# Values estimated by a neural network for materials that may not exist

ML-r2SCAN run on CaMg34B70 [P6/m] finished: isochoric specific heat at 298 K = 1.03 J/(g K)
ML-r2SCAN run on Ag2TeGe2O7 [P-421m] finished: isochoric specific heat at 298 K = 0.389 J/(g K)
ML-r2SCAN+U run on Mn2ZrO4 [Pnma] finished: isochoric specific heat at 298 K = 0.533 J/(g K)
ML-r2SCAN run on Ni6TaVS8 [P-4m2] finished: isochoric specific heat at 298 K = 0.426 J/(g K)
ML-r2SCAN+rVV10 run on AgC10P3H9Cl2 [C2] finished: isochoric specific heat at 298 K = 0.723 J/(g K)
ML-r2SCAN run on Ca2Ba5Si8O22(OH)2 [C2/m] finished: isochoric specific heat at 298 K = 0.496 J/(g K)
ML-r2SCAN+rVV10 run on BaLi2SnS4 [I222] finished: isochoric specific heat at 298 K = 0.459 J/(g K)
ML-r2SCAN+rVV10 run on Zr2TiN2 [Pnna] finished: isochoric specific heat at 298 K = 0.384 J/(g K)
ML-r2SCAN run on Ga11TeP3Se5S3 [P-1] finished: isochoric specific heat at 298 K = 0.357 J/(g K)
ML-r2SCAN run on CaNb2O4 [Pbcm] finished: isochoric specific heat at 298 K = 0.448 J/(g K)
ML-r2SCAN run on Co8SbPRu6 [I4/mmm] finished: isochoric specific heat at 298 K = 0.300 J/(g K)
ML-r2SCAN run on AgMgDyO3 [C2/c] finished: isochoric specific heat at 298 K = 0.354 J/(g K)
ML-r2SCAN run on SrZr(PO4)2 [C2/m] finished: isochoric specific heat at 298 K = 0.540 J/(g K)
ML-r2SCAN+rVV10 run on (CH4)2Br2O8 [P21/c] finished: isochoric specific heat at 298 K = 0.769 J/(g K)
ML-r2SCAN run on NaHgF5 [P4122] finished: isochoric specific heat at 298 K = 0.490 J/(g K)
ML-r2SCAN+rVV10 run on SrCaZnBi2 [Cmc21] finished: isochoric specific heat at 298 K = 0.199 J/(g K)